Q: What does ML-r²SCAN shifted to the HSE06 gap give for Ca10MnSn4O11F4 (space group I4/mmm)?
A: The n(E ⊥ c) at 589 nm is 2.44.